Surrogate-model predictions for possibly hypothetical materials (not calculations).

[ML-DFT-r2SCAN] PtZr9O20 [I-4]: predicted bandgap energy = 2.6 eV
[ML-r2SCAN with HSE06 band edges] NbIr3/InP(100) (remark: this method failed a lab check): Schottky barrier Φn = 0.4 eV
[ML-DFT-r2SCAN] amorphous Ti69Ge31 oxide (remark: a learned potential made the glass): energy of formation = -2.6 eV/atom
[ML-HSE06+D3] Cs2BeSnTe2Se2 [C2]: predicted bandgap energy = 2.2 eV
[ML-DFT-r2SCAN] Ca8AuZn2 [C2/m]: predicted bandgap energy = 0.0 eV
[ML-r2SCAN+rVV10 with HSE06 band edges] rock-salt LiI(110) deposited on tetragonal BaTiO3(100), lattice match 3: Ev(LiI) - Ev(BaTiO3) = 2.1 eV
[ML-DFT-r2SCAN] Fe4Re6Ni6B3 (011) [Pnma]: surface formation energy = 2.8 J/m^2
[ML-HSEsol] Mg2Nb4CrN10 [I-4]: heat of formation = -0.8 eV/atom